Rough figures, taken from calculations and perturbed at random

## 4H-SiC (space group P63mc), Be on Si's site next to P on Si's site
approximate DFT-HSE06 results
pair binding energy (energy cost of separating the pair) for Fermi energy at the conduction band edge: 0.92 eV

## monoclinic HfO2 (space group P21/c, no. 14), titanium on the hafnium site neighboring carbon on the oxygen site
approximate DFT-HSE06 results
remark: C_O–Ti_Hf(+6) may not be converged
E(6+/4+) - E_VBM: 1.84 eV

## hexagonal La2O3 (space group P-3m1, no. 164), lanthanum-site vacancy neighboring germanium on the lanthanum site
approximate DFT-HSE06 results
remark: the host may rearrange around Ge_La–v_La(-4); Ge_La–v_La(-4) may not be converged; some electrons of Ge_La–v_La(-6) may be the host's own; Ge_La–v_La(-6) may not be converged; Ge_La–v_La can rearrange into a lower defect; the host may rearrange around Ge_La–v_La(-6)
E(4-/6-) - E_VBM: 4.49 eV

## ZnO (space group P63mc), Ta migration by the interstitial mechanism, wurtzite, charge +5
approximate DFT-r2SCAN results
remark: In r2SCAN a form with the displaced host atom further from the guest, or the host further rearranged, lies up to 0.8 eV below the lowest compact form
2D migration barrier in the (0 0 1) plane: 1.47 eV

## HfZrO4 (space group Pc), Ti on Hf's site next to Y on Hf's site, an ordered alloy
approximate DFT-HSE06 results
pair binding energy (energy cost of separating the pair) for neutral defects: 0.2 eV

## GaAs (space group F-43m), S migration by the vacancy mechanism, zinc-blende, on As's site, paired with a vacancy of As, charge -2
approximate DFT-r2SCAN results
energy barrier for three-dimensional migration: 3.41 eV

## 2H-WSe2 (space group P63/mmc), Re on W's site next to a vacancy of W
approximate DFT-HSE06 results
remark: at or just beyond a band edge in HSE06
E(2-/3-) - E_VBM: 1.58 eV

## monoclinic ZrO2, zirconium-site vacancy neighboring fluorine on the oxygen site
approximate DFT-HSE06 results
remark: F_O–v_Zr can rearrange into a lower defect; v_Zr can rearrange into a lower defect
pair binding energy (energy cost of separating the pair) for F_O (q = +1) + V_Zr (q = -4) → (F_O-V_Zr) (q = -3): 1.47 eV

## cubic Sc2O3 (space group Ia-3), Mg on Sc's site next to N on O's site
approximate DFT-HSE06 results
remark: Mg_Sc–N_O(+4) can rearrange into a lower defect; the host may rearrange around Mg_Sc–N_O(+4); the host may rearrange around Mg_Sc(+1)
pair binding energy (energy cost of separating the pair) for Fermi level at the host's own trapped hole's level: 0.88 eV

## beta-Ga2O3, lithium interstitial defect neighboring carbon on the oxygen site
approximate DFT-HSE06 results
pair binding energy (energy cost of separating the pair) for C_O (q = -2) + Li_i (q = +1) → (C_O-Li_i) (q = -1): 1.04 eV

## wurtzite GaN (space group P63mc), Cd on Ga's site next to Zn on Ga's site
approximate DFT-HSE06 results
E(-/2-) - E_VBM: 1.34 eV

## cubic CdTe, chlorine on the tellurium site neighboring chlorine on the tellurium site
approximate DFT-HSE06 results
remark: the host may rearrange around Cl_Te–Cl_Te(0)
E_CBM - E(2+/0): -0.02 eV

## theta-Al2O3, oxygen-site vacancy neighboring magnesium on the aluminum site
approximate DFT-HSE06 results
E(+/-) - E_VBM: 4.05 eV

## α-quartz SiO2 (space group P3221, no. 154), fluorine on the oxygen site neighboring arsenic on the silicon site
approximate DFT-HSE06 results
pair binding energy (energy cost of separating the pair) for Fermi energy at mid-gap: 3.15 eV

## rock-salt MgO (space group Fm-3m, no. 225), fluorine hopping between interstitial positions, 1- charge state
approximate DFT-HSE06 results
energy barrier for three-dimensional migration: 0.13 eV

## Si2N2O (space group Cmc21, no. 36), silicon-site vacancy neighboring oxygen on the nitrogen site
approximate DFT-HSE06 results
remark: O_N–v_Si can rearrange into a lower defect; v_Si can rearrange into a lower defect
pair binding energy (energy cost of separating the pair) for neutral defects: 5.21 eV

## alpha-quartz GeO2 (space group P3121), P on Ge's site next to Si on Ge's site
approximate DFT-HSE06 results
remark: P_Ge–Si_Ge(-1) has rearranged away from the named sites; the host may rearrange around P_Ge–Si_Ge(-1)
E_CBM - E(+/-): -0.32 eV

## zinc-blende Si0.5Ge0.5, silicon-site vacancy neighboring antimony on the silicon site, ordered alloy phase
approximate DFT-HSE06 results
remark: Sb_Si–v_Si(+1) can rearrange into a lower defect; Sb_Si–v_Si can rearrange into a lower defect
pair binding energy (energy cost of separating the pair) for Sb_Si (q = +1) + V_Si (q = 0) → (Sb_Si-V_Si) (q = +1): 0.61 eV

## HfSiO4 (space group I41/amd, no. 141), oxygen-site vacancy neighboring yttrium on the hafnium site
approximate DFT-HSE06 results
E_CBM - E(-/2-): 0.71 eV

## cubic Y2O3, yttrium-site vacancy neighboring nitrogen on the oxygen site
approximate DFT-HSE06 results
E_CBM - E(4+/2+): 5.15 eV

## wurtzite AlN, aluminum-site vacancy neighboring oxygen on the nitrogen site
approximate DFT-HSE06 results
remark: v_Al can rearrange into a lower defect
pair binding energy (energy cost of separating the pair) for Fermi energy at mid-gap: 2.99 eV

## zinc-blende BN (space group F-43m, no. 216), vacancy-assisted diffusion of substitutional scandium on boron sites, 3- charge state
approximate DFT-r2SCAN results
energy barrier for three-dimensional migration: 4.83 eV

## bixbyite In2O3, fluorine interstitial defect neighboring a fluorine interstitial defect
approximate DFT-HSE06 results
remark: F_i–F_i(+1) can rearrange into a lower defect; F_i–F_i can rearrange into a lower defect; F_i(+1) can rearrange into a lower defect; F_i can rearrange into a lower defect
pair binding energy (energy cost of separating the pair) for F_i (q = 0) + F_i (q = +1) → (F_i-F_i) (q = +1): -0.19 eV

## orthorhombic NiSi (space group Pnma, no. 62), vacancy-assisted diffusion of substitutional magnesium on nickel sites
approximate DFT-r2SCAN results
remark: 2 of the search's elastic bands or relaxations gave no result, which could hide a lower path
barrier to migration in the [0 1 0] direction: 2.82 eV

## C (space group Fd-3m, no. 227), tin on a lattice site neighboring boron on a lattice site
approximate DFT-HSE06 results
E(+/0) - E_VBM: 1.33 eV

## CaF2 (space group Fm-3m, no. 225), oxygen on the fluorine site neighboring oxygen on the fluorine site
approximate DFT-HSE06 results
remark: the host may rearrange around O_F(+1)
pair binding energy (energy cost of separating the pair) for O_F (q = +1) + O_F (q = +1) → (O_F-O_F) (q = +2): 4.1 eV

## β-Si3N4, carbon on the silicon site neighboring carbon on the nitrogen site
approximate DFT-HSE06 results
E_CBM - E(2+/+): 5.91 eV

## rutile TiO2 (space group P42/mnm, no. 136), vacancy-assisted diffusion of substitutional hafnium on titanium sites, 4- charge state
approximate DFT-r2SCAN results
barrier to migration in the [0 0 1] direction: 2.11 eV

## zinc-blende ZnS (space group F-43m, no. 216), vacancy-assisted diffusion of substitutional nitrogen on sulfur sites, 1- charge state
approximate DFT-r2SCAN results
remark: The lowest form's or the saddle's largest moves, in the smaller cell and then in HSE06, add up to over 0.8 Å, so HSE06's value is less sure
energy barrier for three-dimensional migration: 3.82 eV

## InGaZnO4 (space group P2/m), Al on Zn's site next to a vacancy of Ga, an ordered alloy
approximate DFT-HSE06 results
remark: Al_Zn–v_Ga(-2) can rearrange into a lower defect; Al_Zn–v_Ga can rearrange into a lower defect; the host may rearrange around v_Ga(0); v_Ga can rearrange into a lower defect
pair binding energy (energy cost of separating the pair) for Fermi energy at mid-gap: 1.28 eV

## tungstenite (WS2) (space group P63/mmc, no. 194), carbon on the sulfur site neighboring carbon on the sulfur site
approximate DFT-HSE06 results
acceptor ionization energy (0/-): 0.19 eV

## diamond cubic Si (space group Fd-3m), Ga on Si's site next to interstitial Cu
approximate DFT-HSE06 results
pair binding energy (energy cost of separating the pair) for Fermi energy at the valence band edge: 0.49 eV